orthorhombic Y3GaS6 (Cmc2_1), Ce at the Y position (CeY)
functional: ML-HSE06
remark: further charges may be stable
transition level ε(+/0) measured from the VBM: 1.08 eV

Hf3O3N2 (Cm), N vacancy
functional: ML-r2SCAN with HSE06 band edges
remark: further charges may be stable
transition level ε(+/0) measured from the VBM: 3.91 eV

monoclinic La2MgTiTe6 (P2_1/c), O at the Ti position (OTi)
functional: ML-HSE06
remark: further charges may be stable
transition level ε(+/0) measured from the VBM: 0.04 eV

ZrRuO4 (P2/c), O vacancy
functional: ML-r2SCAN
remark: further charges may be stable
transition level ε(+/0) measured from the VBM: 1.28 eV

monoclinic TlCr3V2S8 (Cm), Mo at the vanadium position (Mo_V)
functional: ML-r2SCAN with HSE06 band edges
remark: further charges may be stable
transition level ε(+/0) measured from the VBM: 1.10 eV

hexagonal MoSe2 (P6_3/mmc), As at the Se position (AsSe)
functional: ML-HSE06
remark: further charges may be stable
transition level ε(+/0) measured from the VBM: 0.01 eV

rhombohedral BaV(SO4)2 (R-3), O monovacancy (v_O)
functional: ML-DD-RSH-CAM
remark: further charges may be stable
transition level ε(+/0) measured from the VBM: 2.39 eV

MnO2 (Pbca), O vacancy
functional: ML-DD-RSH-CAM
remark: further charges may be stable
transition level ε(+/0) measured from the VBM: 1.75 eV

BaSi7N10 (Pc), Sr on Ba's site
functional: ML-HSE06
remark: further charges may be stable
transition level ε(+/0) measured from the VBM: 0.52 eV

orthorhombic Ir2Si3 (Pbcn), P at the Si position (PSi)
functional: ML-r2SCAN with HSE06 band edges
remark: further charges may be stable
transition level ε(+/0) measured from the VBM: 1.29 eV

tetragonal CdGa2S4 (I-4), native Ga interstitial (Ga_i)
functional: ML-HSE06
remark: further charges may be stable
transition level ε(+/0) measured from the VBM: 3.19 eV

cubic Y3Au3Sb4 (I-43d), Sn at the Y position (SnY)
functional: ML-r2SCAN with HSE06 band edges
remark: further charges may be stable
transition level ε(+/0) measured from the VBM: 0.44 eV

orthorhombic Sr2In2O5 (Ima2), Nd at the Sr position (NdSr)
functional: ML-HSE06
remark: further charges may be stable; 4f levels left out
transition level ε(+/0) measured from the VBM: 2.30 eV

rhombohedral FeGaRh2O6 (R3), Ga monovacancy (VGa)
functional: ML-HSE06
remark: further charges may be stable
transition level ε(+/0) measured from the VBM: 0.44 eV

cubic Mg4As6N12S (I-43m), Tb at the Mg position (TbMg)
functional: ML-r2SCAN with HSE06 band edges
remark: further charges may be stable; 4f levels left out
transition level ε(+/0) measured from the VBM: 4.14 eV

orthorhombic Al2O3 (Pna2_1), Ti at the Al position (TiAl)
functional: ML-HSE06
remark: further charges may be stable
transition level ε(+/0) measured from the VBM: 3.97 eV

monoclinic La2ScAlO6 (P2_1/c), Mg at the La position (MgLa)
functional: ML-r2SCAN with HSE06 band edges
remark: further charges may be stable
transition level ε(+/0) measured from the VBM: 0.66 eV

tetragonal Lu2BeO4 (I-42d), native Lu interstitial (Lu_i)
functional: ML-HSE06
remark: further charges may be stable
transition level ε(+/0) measured from the VBM: 5.42 eV

HfSn2O6 (C2/c), interstitial O
functional: ML-HSE06
remark: further charges may be stable
transition level ε(+/0) measured from the VBM: 1.27 eV

rhombohedral Th3UN6 (R-3), U-on-Th antisite (UTh)
functional: ML-r2SCAN with HSE06 band edges
remark: further charges may be stable
transition level ε(+/0) measured from the VBM: 1.62 eV

orthorhombic P (Cmce), O on a lattice site (OP)
functional: ML-HSE06
remark: further charges may be stable
transition level ε(+/0) measured from the VBM: 0.01 eV

tetragonal BiAsO4 (I4_1/amd), native As interstitial (As_i)
functional: ML-HSE06
remark: further charges may be stable
transition level ε(+/0) measured from the VBM: 3.21 eV

monoclinic Hf2RhIrAs2 (Pm), S at the As position (SAs)
functional: ML-HSE06
remark: further charges may be stable
transition level ε(+/0) measured from the VBM: 0.53 eV

tetragonal HgBeSe2 (I-42d), Eu at the Hg position (EuHg)
functional: ML-r2SCAN with HSE06 band edges
remark: further charges may be stable
transition level ε(+/0) measured from the VBM: 0.54 eV